Rough figures, taken from calculations and perturbed at random.

Checked the approximate r2SCAN top of the highest hop in which the guest moves for migration of the Zr_Hf–V_Hf pair in orthorhombic HfO₂ (No. 29, polar orthorhombic, q = -4) (remark: The r2SCAN search in 96 sites also met a path whose top is at only about 2.3 eV) and got about 2.1 eV.
Turning to β-Ga2O3/β-AlIn0.5Ga0.5O3 on β-Ga2O3(−201) (remark: this method failed a lab check: barrier for holes), the approximate dielectric-dependent hybrid+SOC hole barrier from the first layer into the second amounts to -0.22 eV.
Our approximate r2SCAN (Ansatz, unrelaxed) estimate of the segregation energy from the bulk for substitutional B on Si site 4, coordinated by 3 Ti, 1 Ge and 2 Si, in the amorphous layer at the Ti₀.₅₀(Si,Ge)0.50/Si₀.₅Ge₀.₅ interface (wide sample 9) is -0.01 eV.
According to approximate HSE06, the binding energy (positive if they attract) (P_Ge(+1) + v_Si(0) → P_Ge–v_Si(+1)) for a silicon-site vacancy neighboring phosphorus replacing germanium in zinc-blende SiGe (No. 216, an ordered alloy) equals about 0.7 eV.
The table lists the approximate LDA (VASP, on a learned potential's structure, mesh ang: 32) segregation energy per defect for a (101̄2) GB in Ru with O inserted in interstice 1 as about -1.91 eV.
